Learned estimates of DFT results for real and hypothetical materials (not simulated directly).

CaBaTe2 in F-43m by ML-r²SCAN → electronic permittivity by r2SCAN 5.1
bilayer CoNiTe4 by ML-r²SCAN+rVV10 (remark: this method failed a lab check) → work of separation 0.71 J/m²
ZnSnSbAs in Cc by ML-r²SCAN+rVV10 (remark: without LO-TO splitting) → top optical phonon 230 cm⁻¹
amorphous Te-As-Sb-Hf (37 at.% As, 9 at.% Sb and 8 at.% Hf, balance Te) by ML-r²SCAN+rVV10 (remark: a learned potential made the glass) → Young's modulus 23 GPa
a-P2O5 on Si by ML-r²SCAN with hybrid band edges, after melting in r²SCAN (remark: this method failed a lab check) → electron barrier 3.9 eV
amorphous IWO (In:W = 66:34) by ML-r²SCAN (remark: a learned potential made the glass) → static dielectric constant 15
K6(SeO5)(SeO4) in P4_12_12 by ML-r²SCAN (remark: without LO-TO splitting) → top optical phonon 822 cm⁻¹
ScGaSb2 in P2/m, (10-3) surface by ML-r²SCAN → work function 4.5 eV